Output of a DFT surrogate for real and hypothetical materials (not calculations).

Calculations on Cu21Al3Si2Se25 (R3m) with ML-r2SCAN+rVV10, quasi-harmonic to first order yield a r²SCAN orientation-averaged coefficient of linear thermal expansion at 300 K of 9.4 ×10⁻⁶ K⁻¹.
With ML-r2SCAN, quasi-harmonic to first order, we obtain for MnCuNdTe3 (Cmcm) a r²SCAN orientation-averaged coefficient of linear thermal expansion at 300 K of 17.5 ×10⁻⁶ K⁻¹.